Calculated results with some random noise added

Calculations on the F interstitial paired with a C substitutional on N (Fᵢ–C_N) in hexagonal GaN with approximate hybrid DFT (HSE06) (remark: C_N–F_i can rearrange into a lower defect; F_i can rearrange into a lower defect) yield a complex binding energy (positive if bound) for C_N¹⁻ + Fᵢ¹⁻ ⇌ (C_N–Fᵢ)²⁻ of -0.01 eV.